Estimated by a model fitted to DFT

Within surrogate r2SCAN, Hf-site Lu with an adjacent Hf vacancy in the -5 charge state in HfO2 (monoclinic) is found to have a migration enthalpy of 2.89 eV.

Within estimated HSE06, P_Se with a neighbouring V_Se, q = +1 in ZnSe (zinc-blende) is found to have a migration barrier of 1.66 eV.

Interstitial vanadium diffusion in zirconia [P2₁/c] (monoclinic, triply positive) was studied in estimated DFT (r2SCAN), where its migration barrier equals 2.35 eV.

Within ML-r2SCAN, interstitial Hf atoms with charge 0 in zinc-blende GaP is found to have a migration barrier of 1.6 eV.